Surrogate-model predictions

- VTc(100) on a Cu(110) substrate: ML-predicted r2SCAN+rVV10 work of separation per unit area 3.9 J m-2
- HfTe₃(001) on a MnPt(001) substrate: ML-predicted r2SCAN+rVV10 work of separation per unit area 2 J m-2
- Mo₂N(001) on a CrCl₃(0001) substrate: ML-predicted r2SCAN+rVV10 (remark: this method failed a lab check: work of separation) work of separation per unit area 0.6 J m-2
- TaIrTe₄(001) on a β-Co(111) substrate: ML-predicted r2SCAN+rVV10 work of separation per unit area 1.4 J m-2